Predictions of a model fitted to DFT for possibly hypothetical materials (not simulated directly):

1. C8H7BrO4 [P2_1/c, #14]: ML-r2SCAN, without spin-orbit coupling, averaged at 300 K, over all directions average effective mass of holes 6.8 m₀
2. K2AcBiSe4 [P2/m, #10]: ML-r2SCAN+rVV10 hole effective mass 1.30 m₀
3. cubic pyrochlore Sc2Ge2O7: ML-DFT (r2SCAN) hole effective mass 2.19 m₀
4. RbPH2 [C2/c]: ML-DFT (r2SCAN) hole effective mass 1.34 m₀
5. Y2MoSiO8 [I-4, #82]: ML-DFT (r2SCAN) hole effective mass 4.9 m₀
6. Be3Te8SeO16F12 [Pm, #6]: ML-DFT (r2SCAN) hole effective mass 4.8 m₀
7. Tl2Sb2C4Br9Cl3 [R-3, #148]: ML-r2SCAN+U hole effective mass 2.81 m₀
8. BaNp(PO4)2 [C2/c, #15]: ML-DFT (r2SCAN) hole effective mass 27.1 m₀
9. BaSbF5 [Pbcm, #57]: ML-DFT (r2SCAN) hole effective mass 5.2 m₀
10. La4Zr3O12 [P-1, #2]: ML-DFT (r2SCAN) hole effective mass 6.5 m₀
11. Tl2Ag2UTe4 [C2/m]: ML-HSE06 with spin-orbit coupling where it matters, averaged at 300 K, over all directions direction-averaged hole mass from HSE06 0.95 m₀
12. CdBr2 [P4_2/mnm, #136]: ML-r2SCAN+rVV10 hole effective mass 1.27 m₀